Output of a DFT surrogate for real and hypothetical materials.

monoclinic Li3Y14Mg11Sn (P2/m)
functional: ML-r2SCAN meta-GGA
characteristic Debye temperature Θ: 292 K

orthorhombic ordered Ge0.25Sn0.75 (Cmce)
functional: ML-r2SCAN meta-GGA
Ranganathan–Ostoja-Starzewski anisotropy index: 0.44